Estimated by a model fitted to DFT

When an aluminum atom occupying a nitrogen site next to aluminum substituting for nitrogen in wurtzite AlN is calculated with ML-HSE06 (remark: shallow levels aren't counted), the (+8/+4) level measured from the valence band maximum is 0.84 eV.
We ran ML-predicted HSE06 on F on C's site next to Pd on C's site in 4H-SiC (space group P63mc) (remark: shallow levels aren't counted) and found that its 0/-1 level, VBM-referenced is 2.35 eV.
We ran ML-r2SCAN on the +3 state of the Ta interstitial in In2O3 (space group Ia-3) (bixbyite) and found that its migration enthalpy is 1.79 eV.
When Zr at a site normally held by Al directly beside one Be atom in place of a host Al atom in alpha-Al2O3 (space group R-3c) is calculated with ML-predicted HSE06, the complex binding energy for total charge +1 is 0.39 eV.
When the Au_Ge-La_Si complex in SiGe, ordered as zinc blende (the real alloy is random) is calculated with ML-estimated HSE06 (remark: shallow levels aren't counted), the energy of the -1/-2 transition above the valence band top is 0.88 eV.
When a defect pair of a vanadium interstitial and fluorine on the nitrogen site in h-BN (space group P6_3/mmc, #194) is calculated with estimated HSE06, the binding energy (F(N)^1+ + vanadium(i)^1+ → (F(N)-vanadium(i))^2+, isolated defects minus complex) is 0.3 eV.
We ran ML-r2SCAN on vacancy-assisted C on O sites (with V_O) in charge state +2 in tetragonal ZrO2 and found that its rate-limiting migration barrier is 1.41 eV.
When Y on B moving with a neighbouring V_B, q = -3 in BAs (zinc-blende) is calculated with ML-estimated r2SCAN, the migration barrier is 3.92 eV.
We ran ML-HSE06 on N on the S site beside a La_W substitution in bulk 2H-WS2 and found that its complex binding energy for total charge -1 is 0.73 eV.
When vacancy-assisted B on Si sites (with V_Si) in the -2 charge state in Si (space group Fd-3m) (diamond-cubic) is calculated with surrogate HSE06, the migration barrier is 2.19 eV.
We ran estimated HSE06 on the F_O-K_i complex in bixbyite Y2O3 and found that its neutral-state association energy is 1.03 eV.
We ran ML-estimated HSE06 on a complex of substitutional K on the Zn site and the Ga monovacancy at nearest-neighbour separation in crystalline InGaZnO4, with Ga and Zn ordered in rows (remark: shallow levels aren't counted) and found that its energy of the 0/-1 transition above the valence band top is 1.31 eV.
When Pd in interstitial configuration [+2] in HfO2 (monoclinic) is calculated with estimated r2SCAN, the energy barrier for diffusion (excluding formation) is 3.7 eV.
When substitutional Zn on the Ga site next to N at an interstitial site in monoclinic Ga2O3 is calculated with ML-estimated HSE06, the binding energy of the pair in charge state +1 is 1.27 eV.
We ran estimated HSE06 on a nearest-neighbor pair of nitrogen at a phosphorus site and a Ge_Ga substitution in zinc-blende GaP (space group F-43m) and found that its E_B (neutral) is 0.12 eV.
When the I_N-Zr_Si pair in beta-Si3N4 is calculated with surrogate HSE06, the pair binding energy (I_N(0) + Zr_Si(-2) → I_N–Zr_Si(-2)) is 1.49 eV.
When W on Sn's site next to interstitial Co in rutile SnO2 is calculated with ML-predicted HSE06, the energy lowering upon pairing, W_Sn(0) + Co_i(+1) → W_Sn–Co_i(+1) is 0.36 eV.
We ran ML-HSE06 on an extra, interstitial Na atom beside a vacancy on the As site in zinc-blende AlAs (space group F-43m) (remark: shallow levels aren't counted) and found that its +2/0 ionization level above the VBM is 0.91 eV.
We ran ML-predicted HSE06 on a complex of a chlorine atom at an interstitial site and a Fe_i interstitial in 2H-MoS2 (space group P63/mmc) (remark: shallow levels aren't counted) and found that its +2/+1 thermodynamic level (from VBM) is 0.19 eV.
When Nb_i^+1 in rhombohedral YOF is calculated with estimated HSE06, the migration barrier is 1.75 eV.
We ran ML-predicted HSE06 on interstitial vanadium (V, which isn't a vacancy) next to interstitial vanadium (V, which isn't a vacancy) in ceria (CeO2) (space group Fm-3m) (remark: shallow levels aren't counted) and found that its (2+/+) thermodynamic transition level above the valence band edge is 2.81 eV.
When a vanadium interstitial adjacent to a substitutional tungsten impurity at the germanium site in argutite (GeO₂) is calculated with ML-estimated HSE06 hybrid DFT, the binding energy (positive if they attract) (W_Ge(+2) + vanadium_i(+2) → W_Ge–vanadium_i(+4)) is -1.26 eV.
We ran surrogate HSE06 on Fe on Zr's site next to P on O's site in Hf0.5Zr0.5O2 in hafnia's polar orthorhombic form, with Hf and Zr in alternate (001) planes (remark: shallow levels aren't counted) and found that its thermodynamic +4/+3 level above the valence band is 1.89 eV.
When Be on Si's site next to Y on Si's site in α-quartz SiO2 is calculated with ML-estimated HSE06, the pair binding energy at total charge 0 is 2.68 eV.